Neither calculated nor measured, every value below is a machine-learned model's estimate of what the named method would find. Some random noise has been added.

Within the ML-estimated DFT-r2SCAN approximation, the segregation energy for an extra B atom between lattice sites at the interface of Si(001) with an overlayer of Sb (remark: an idealized interface) takes the value -2.4 eV.
Entry for an extra Na atom between lattice sites at the buried interface of YRh-covered Si(111) (remark: an idealized interface): ML-estimated DFT-r2SCAN interface segregation energy (lowest-energy interface site minus semiconductor bulk site) = about -1.2 eV.
The predicted interface segregation energy (lowest-energy interface site minus semiconductor bulk site) for an interface between a-Sc0.9Hf0.1O1.55 and Si(001) containing an extra Fe atom between lattice sites (remark: an idealized interface; a learned potential made the glass), using ML-estimated DFT-r2SCAN, is 0.0 eV.
For N on the Si sublattice in the interfacial region of a-La0.9Ga0.1O1.5/SiGe(001) (remark: an idealized interface; a learned potential made the glass), the ML-estimated DFT-r2SCAN dopant segregation energy (best interface site relative to the semiconductor interior, negative if the interface is preferred) is -1.46 eV.
This section concerns the a-Al2Ti2O7/Si(001) heterointerface hosting an interstitial C atom (remark: an idealized interface; a learned potential made the glass), whose best-site segregation energy (interface minus semiconductor interior) in ML-estimated DFT-r2SCAN is -1.3 eV.
Turning to the Ti/SiGe(110) interface with the Cl interstitial (remark: an idealized interface), the ML-estimated DFT-r2SCAN segregation energy (dopant energy at the best interface site minus that inside the semiconductor) amounts to -4.2 eV.
For the solute segregation energy (energy with the dopant at its preferred interface site less that with it in the semiconductor) for substitutional S on the Si site sitting between the Ti2Cu3 (relaxed from COD 1525232) film and the Si(110) surface (remark: an idealized interface), the ML-estimated DFT-r2SCAN value is -2.6 eV.
The ML-estimated DFT-r2SCAN data give the segregation energy per dopant atom for an extra Cu atom between lattice sites at the boundary between Si(001) and a film of ScNi (relaxed from COD 1523178) (remark: an idealized interface) as -2.8 eV.
Result for the Cr interstitial at the boundary between Si(110) and a film of Nb (remark: an idealized interface), ML-estimated DFT-r2SCAN level, interfacial segregation energy (energy at the preferred interface site, taking the semiconductor interior as zero): about -2.82 eV.
In this work, the segregation energy (final minus initial energy as the dopant leaves the semiconductor interior for the best interface site) for a substitutional Si atom located at the Ge(001)/Mo8P5 boundary (remark: an idealized interface) at the ML-estimated DFT-r2SCAN level is about 0.0 eV.
Estimated interface segregation energy (referenced to the dopant inside the semiconductor, negative if the best interface site attracts it) for P at a site normally held by Si at the Si(001) face beneath a layer of a-AlO1.29N0.14 (remark: an idealized interface; a learned potential made the glass) (ML-estimated DFT-r2SCAN): -0.3 eV.
In the case of one S atom in an interstitial position at the Si(110) face beneath a layer of Re (hcp) (remark: an idealized interface), the best-site segregation energy (interface minus semiconductor interior) from ML-estimated DFT-r2SCAN is about -2.3 eV.
With ML-estimated DFT-r2SCAN, the segregation energy (final minus initial energy as the dopant leaves the semiconductor interior for the best interface site) for Mo on SiGe(110) with Sb at a site normally held by Si at the interface (remark: an idealized interface) is -0.86 eV.
In the ML-estimated DFT-r2SCAN description of one Ge atom in place of a host Si atom at the buried interface of Y5Ge3-covered Si(001) (remark: an idealized interface), the minimum segregation energy (interface minus semiconductor interior, at the most favourable site) is -0.04 eV.
Next is Mg occupying one Ge site at the Ni2P/Ge(111) interface (remark: an idealized interface), where ML-estimated DFT-r2SCAN puts the minimum segregation energy (interface minus semiconductor interior, at the most favourable site) at -2.0 eV.
At the ML-estimated DFT-r2SCAN level, the segregation energy (dopant energy at the best interface site minus that inside the semiconductor) for a single B interstitial located at the Si(001)/TaC boundary (remark: an idealized interface) is -3.60 eV.
Checked the ML-estimated DFT-r2SCAN segregation energy (best interface site versus semiconductor bulk, negative values favour pile-up) for H at an interstitial site at the interface of Ge(001) with an overlayer of RhSi (FeSi type) (remark: an idealized interface) and got -1.1 eV.
The table lists the ML-estimated DFT-r2SCAN best-site segregation energy (interface minus semiconductor interior) for Sb on a host lattice site at the buried interface of a-Hf0.9Si0.1O1.45N0.36-covered SiGe(001) (remark: an idealized interface; a learned potential made the glass) as about -0.34 eV.
